Surrogate-model predictions

With estimated HSE06, we obtain for a carbon-for-nitrogen substitution paired with a copper interstitial in h-BN a binding energy (positive if they attract) (between neutral defects) of 3.98 eV.

With ML-estimated HSE06, we obtain for a carbon-on-silicon antisite paired with a chlorine-for-carbon substitution in zinc-blende SiC (remark: shallow levels aren't counted) a transition level above valence band (+1/0) of 2.19 eV.

Calculations on Nb on Mo's site next to Y on Mo's site in 2H-MoS2 (space group P63/mmc) with ML-estimated HSE06 (remark: shallow levels aren't counted) yield a transition level below conduction band (-2/-3) of 0.4 eV.

Calculations on a copper-for-zirconium substitution paired with a hydrogen interstitial in monoclinic ordered Hf₀.₅Zr₀.₅O₂ (space group Pc, #7) (chemically ordered alloy) with surrogate HSE06 yield a binding energy (positive if they attract) (Cu_Zr(-3) + H_i(-1) → Cu_Zr–H_i(-4)) of 0.1 eV.